Within ML-r2SCAN, NaAuF4 (space group I4/mcm) (at 300 K) is found to have a κ$_L$,c of 1.7 W m-1 K-1.